compound  space group  case  method  remark  result
orthorhombic PbY₂O₄ (lead yttrium oxide)  #62  O vacancy (V_O) diffusion, ion charge: -2, path: the easiest  ML-HSE06 on a learned potential's paths  -  migration barrier 0.4 eV
BAl5Sb2As4  P-4m2  -  ML-r2SCAN  -  electronic permittivity by r2SCAN 9
Ta₀.₅₂Na₀.₄₈Ox glass  -  -  ML-r2SCAN+rVV10  a learned potential made the glass  density 6.0 g/cm³
Pm4Mn3Si6  P-6c2  -  ML-r2SCAN, from the Fermi surface  -  mean plasma frequency 1.7 eV
hafnium aluminum oxynitride glass (Hf₀.₈₇Al₀.₁₃O₁.₄₀₇N₀.₃₅₂)  -  -  ML-r2SCAN+rVV10  a learned potential made the glass  density 9.2 g/cm³
Y8CAs3O3  Amm2  -  ML-r2SCAN+rVV10  -  predicted band gap 0.0 eV
rhombohedral Hf₄Ir₄Rh₃Sb₇Sc₃  #160  -  ML-r2SCAN  -  predicted band gap 0.0 eV
orthorhombic Zn₃MoAs₄ (zinc molybdenum arsenide)  #31  (230) surface plane  ML-r2SCAN  -  surface energy 0.5 J/m2